Rough figures, taken from calculations and perturbed at random

At the approximate HSE level, niobium substituting for hafnium next to an oxygen interstitial in monoclinic HfO2 (remark: the host may rearrange around Nb_Hf–O_i(-3)) shows an association energy (Nb_Hf⁻ + O_i²⁻ ⇌ (Nb_Hf–O_i)³⁻, energy released on pairing) of -0.13 eV.
According to approximate HSE, silicon substituting for aluminum next to zinc substituting for aluminum in corundum (Al2O3) has an association energy (Si_Al⁻ + Zn_Al⁻ ⇌ (Si_Al–Zn_Al)²⁻, energy released on pairing) of -0.05 eV.